Estimates, from a fitted model

Columns: ML-estimated tensile modulus [gigapascals]; ML-estimated energy of formation [eV/atom]; ML-estimated thermal conductivity [W/(m K)]; ML-estimated coefficient of linear thermal expansion [10⁻⁶ K⁻¹]
Pd0.8Fe0.03Co6.29W0.88, 261 0.01 21.4 11
Li0.25Na0.75, 5.6 0.00 84 59
HfAs2, 179 -0.85 4.65 10
Ti0.16V0.84C, 473 -0.61 26.6 8.0
Nd2Ge2O7, 148 -2.90 2.21 8
AlNi2C, 188 -0.25 25.6 11
IrMn2, 251 -0.26 23.4 11
ZnPdNi1.8Co0.2Sb2, 129 -0.37 23.8 14
Al0.32Ga0.48Co6.32W0.88, 249 -0.07 16.8 11
Pr2MoB2 [P42/mnm], 135 -0.35 9.1 8
TmS6, 29.0 -0.78 3.62 20
ZnH6Br2O3, 24.5 -1.08 1.14 27
Sm0.667Yb0.667Lu0.1801Sc0.4869Si2O7, 187 -3.52 3.59 3.8
In2TaO4, 84 -2.20 2.13 13
Nb6V7, 102 -0.06 20.7 7.8
TbFe0.1Rh0.9In5, 103 -0.48 44.0 15